Calculated results with some random noise added

formula; space group; system; method; remark; result
beta-Ga2O3; -; Hf_Ga–O_i complex; approximate HSE06 hybrid DFT; -; double donor level (+1/+2) above Ev 1.03 eV
theta-Al2O3; C2/m; Hf on Al's site next to Mg on Al's site; approximate HSE06 hybrid DFT; -; acceptor level (-1/0) above Ev 6.13 eV
monoclinic HfO2; P21/c; In on Hf's site next to interstitial F; approximate HSE06 hybrid DFT; "In_Hf–F_i(0) can rearrange into a lower defect; the host may rearrange around In_Hf–F_i(0); In_Hf–F_i can rearrange into a lower defect"; transition level (-2/0) above Ev 2.11 eV
4H-SiC; -; substitutional Sc impurity at the Si site paired with a substitutional vanadium impurity at the Si site; approximate HSE06 hybrid DFT; -; double acceptor level (-2/-1) above Ev 2.88 eV
ZrHfO4; Pc, #7; W_Hf–V_Zr complex, chemically ordered alloy; approximate HSE06 hybrid DFT; a level of W_Hf–v_Zr may be missing; transition level (-4/-3) above Ev 4.12 eV
monoclinic ZrO2; -; Ge_Zr–F_i complex; approximate HSE06 hybrid DFT; "Ge_Zr–F_i(+2) can rearrange into a lower defect; Ge_Zr–F_i can rearrange into a lower defect; the host may rearrange around Ge_Zr–F_i(+2)"; transition level (0/+2) above Ev 0.56 eV
diamond (C); -; Al_C–P_C complex; approximate HSE06 hybrid DFT; -; transition level (-2/0) above Ev 5.4 eV
AlN; -; N_i–N_i complex; approximate HSE06 hybrid DFT; "the host may rearrange around N_i–N_i(-4); N_i–N_i(-4) may not be converged"; transition level (-4/-2) above Ev 4.94 eV
rhombohedral perovskite AlLaO3; -; V_La–V_O complex; approximate HSE06 hybrid DFT; -; donor level (0/+1) above Ev 0.76 eV
alpha-quartz SiO2; P3_221, #154; Al_Si–F_O complex; approximate HSE06 hybrid DFT; -; donor level (0/+1) above Ev -0.16 eV
GaN; -; Zn_Ga–V_Ga complex; approximate HSE06 hybrid DFT; Zn_Ga–v_Ga can rearrange into a lower defect; double acceptor level (-2/-1) above Ev 2.1 eV
bixbyite In2O3; Ia-3, #206; Mg_In–Ti_In complex; approximate HSE06 hybrid DFT; -; donor level (0/+1) above Ev -0.22 eV